monoclinic YInGa35MoN39 [P2_1/c] was studied in ML-r2SCAN meta-GGA, where its static dielectric constant ε0 equals 12.6.